Estimates, from a fitted model

Columns: ML-estimated work function [electron-volts]; ML-estimated linear thermal expansion coefficient [10⁻⁶/K]; ML-estimated total thermal conductivity [W/(m K)]; ML-estimated bulk modulus [GPa]
Al10Ga7: 4.2, 19.8, 86, 70
KMn2Sb2: 2.9, 26.2, 2.09, 26.2
KBi0.69Sb0.31Te2: 4.4, 24.1, 0.56, 27.2
K10HgS6: 3.3, 28.2, 1.27, 22.8
PrO0.8B5.07: 3.6, 6.9, 36.0, 181
O3Sn0.98Zr0.02 (Pm-3m, no. 221): 6.2, 8.2, 10.5, 105
Cs2Si4PdS4N4: 4.2, 14.0, 3.38, 35.5
O0.4Pd0.6B6: 5.3, 5.7, 29.2, 210